Learned estimates of DFT results for real and hypothetical materials (not simulated directly).

Calculations on Si incorporated on the vanadium sublattice (Si_V) in vanadium(V) oxide (V2O5) in P21/m, No. 11 with ML-r2SCAN+rVV10 with HSE06 band edges (remark: further charges may be stable) yield a transition level above valence band (0/-1) of 1.51 eV. With ML-r2SCAN with HSE06 band edges, we obtain for a Ho substitutional on Cu in monoclinic CuBF4 (cuprous tetrafluoroborate) in P21/c (remark: further charges may be stable; 4f levels left out) a transition level above valence band (0/-1) of 3.24 eV. Calculations on a H interstitial (H_i) in strontium fluoride (SrF2) in Fm-3m, No. 225 with ML-HSE06 (remark: further charges may be stable) yield a transition level above valence band (0/-1) of 6.27 eV. Calculations on Si on N's site in PtN2S2 in C2/m with ML-DD-RSH-CAM (remark: further charges may be stable) yield a transition level above valence band (0/-1) of 2.40 eV. Calculations on a S-on-Hg antisite defect (SHg) in HgB2S4 in I-4, No. 82 with ML-r2SCAN with HSE06 band edges (remark: further charges may be stable) yield a transition level above valence band (0/-1) of 1.71 eV. Calculations on Re on W's site in WO(P2O7) in C2/m with ML-HSE06 (remark: further charges may be stable) yield a transition level above valence band (0/-1) of 2.75 eV. Calculations on As incorporated on the O sublattice (AsO) in GeSi2O6 in C2/c, No. 15 with ML-r2SCAN with HSE06 band edges (remark: further charges may be stable) yield a transition level above valence band (0/-1) of 4.43 eV. Calculations on Ir on Zr's site in Ba2ZrCr2SnO8 in Pca21 with ML-HSE06 (remark: further charges may be stable) yield a transition level above valence band (0/-1) of 1.08 eV.